{"compound": "SrSiN2", "space_group": "P21/c", "system": "Al on Si's site", "method": "ML-DFT-HSE06", "remark": "further charges may be stable", "trap level E_t − E_v (0/−) [eV]": 0.40}
{"compound": "Ca₂F₂(F₂)", "space_group": "C2/m, no. 12", "system": "C dopant on a F site (C_{F})", "method": "ML-r2SCAN with HSE06 band edges", "remark": "further charges may be stable", "trap level E_t − E_v (0/−) [eV]": 5.21}
{"compound": "La2Ag2O2TeSe", "space_group": "P4mm", "system": "I on O's site", "method": "ML-DD-RSH-CAM", "remark": "further charges may be stable", "trap level E_t − E_v (0/−) [eV]": 2.42}
{"compound": "CdSe (cadmium selenide)", "space_group": "P6₃mc, no. 186", "system": "Cu dopant on a Cd site (Cu_{Cd})", "method": "ML-DFT-HSE06", "remark": "further charges may be stable", "trap level E_t − E_v (0/−) [eV]": 0.70}
{"compound": "ordered Hg₀.₅Zn₀.₅Se", "space_group": "Pna2₁, no. 33", "system": "Li dopant on a Zn site (Li_{Zn})", "method": "ML-r2SCAN+rVV10 with HSE06 band edges", "remark": "further charges may be stable", "trap level E_t − E_v (0/−) [eV]": 0.03}
{"compound": "BeGeN2", "space_group": "I-42d", "system": "Fe on Be's site", "method": "ML-DFT-HSE06", "remark": "further charges may be stable", "trap level E_t − E_v (0/−) [eV]": 4.12}
{"compound": "YAl7N8", "space_group": "Cm", "system": "Mn on Y's site", "method": "ML-DFT-HSE06", "remark": "further charges may be stable", "trap level E_t − E_v (0/−) [eV]": 2.20}
{"compound": "KCa4(BO3)3", "space_group": "Ama2", "system": "O vacancy", "method": "ML-DD-RSH-CAM", "remark": "further charges may be stable", "trap level E_t − E_v (0/−) [eV]": 7.54}
{"compound": "Tb4N2Te3", "space_group": "Pnna", "system": "interstitial H", "method": "ML-DFT-HSE06", "remark": "further charges may be stable; 4f levels left out", "trap level E_t − E_v (0/−) [eV]": 1.49}
{"compound": "ZnBe₂Se₃", "space_group": "Fdd2, no. 43", "system": "Se vacancy defect (Vac_{Se})", "method": "ML-r2SCAN with HSE06 band edges", "remark": "further charges may be stable", "trap level E_t − E_v (0/−) [eV]": 2.67}
{"compound": "Na₃AlF₆ (sodium aluminum fluoride)", "space_group": "Pna2₁, no. 33", "system": "native Al interstitial (Alᵢ)", "method": "ML-r2SCAN with HSE06 band edges", "remark": "further charges may be stable", "trap level E_t − E_v (0/−) [eV]": 8.38}
{"compound": "AgPt₂S₄", "space_group": "P2/m, no. 10", "system": "Ag vacancy defect (Vac_{Ag})", "method": "ML-r2SCAN+rVV10 with HSE06 band edges", "remark": "further charges may be stable", "trap level E_t − E_v (0/−) [eV]": 0.00}
{"compound": "Be₂SnSiAs₄", "space_group": "I-4, no. 82", "system": "Ge dopant on an As site (Ge_{As})", "method": "ML-r2SCAN with HSE06 band edges", "remark": "further charges may be stable", "trap level E_t − E_v (0/−) [eV]": 0.24}
{"compound": "ordered Mg₀.₇₅Hg₀.₂₅O", "space_group": "Cmmm, no. 65", "system": "Pd dopant on a Mg site (Pd_{Mg})", "method": "ML-r2SCAN with HSE06 band edges", "remark": "further charges may be stable", "trap level E_t − E_v (0/−) [eV]": 2.12}
{"compound": "Ca₂NF (calcium nitride fluoride)", "space_group": "Fd-3m, no. 227", "system": "Si dopant on a N site (Si_{N})", "method": "ML-DFT-HSE06", "remark": "further charges may be stable", "trap level E_t − E_v (0/−) [eV]": 2.09}
{"compound": "GaSb (gallium antimonide)", "space_group": "P6₃mc, no. 186", "system": "Ca dopant on a Ga site (Ca_{Ga})", "method": "ML-r2SCAN+rVV10 with HSE06 band edges", "remark": "further charges may be stable", "trap level E_t − E_v (0/−) [eV]": 0.01}
{"compound": "CaLa₃NbCu₂O₁₀", "space_group": "P-1, no. 2", "system": "Sr dopant on a La site (Sr_{La})", "method": "ML-r2SCAN with HSE06 band edges", "remark": "further charges may be stable", "trap level E_t − E_v (0/−) [eV]": 0.61}
{"compound": "Ca₃Ga₂P₄", "space_group": "C2/c, no. 15", "system": "P vacancy defect (Vac_{P})", "method": "ML-DD-RSH-CAM", "remark": "further charges may be stable", "trap level E_t − E_v (0/−) [eV]": 0.97}
{"compound": "Sr₂As₂Se₅", "space_group": "P2₁/c, no. 14", "system": "As vacancy defect (Vac_{As})", "method": "ML-r2SCAN+rVV10 with HSE06 band edges", "remark": "further charges may be stable", "trap level E_t − E_v (0/−) [eV]": 0.80}
{"compound": "LaCuTeS", "space_group": "P21/c", "system": "F on S's site", "method": "ML-DD-RSH-CAM", "remark": "further charges may be stable", "trap level E_t − E_v (0/−) [eV]": 1.28}
{"compound": "CaMgSi₂O₆ (calcium magnesium metasilicate)", "space_group": "C2/c, no. 15", "system": "I dopant on an O site (I_{O})", "method": "ML-r2SCAN with HSE06 band edges", "remark": "further charges may be stable", "trap level E_t − E_v (0/−) [eV]": 5.44}
{"compound": "AgLaGe2O6", "space_group": "C2/c", "system": "interstitial O", "method": "ML-DFT-HSE06", "remark": "further charges may be stable", "trap level E_t − E_v (0/−) [eV]": 1.35}
{"compound": "Mg2Al4Si5O18", "space_group": "Cccm", "system": "Fr on Mg's site", "method": "ML-r2SCAN with HSE06 band edges", "remark": "further charges may be stable", "trap level E_t − E_v (0/−) [eV]": 2.31}
{"compound": "CaMgAl₄C₄", "space_group": "P-3m1, no. 164", "system": "B dopant on a C site (B_{C})", "method": "ML-DD-RSH-CAM", "remark": "further charges may be stable", "trap level E_t − E_v (0/−) [eV]": 0.43}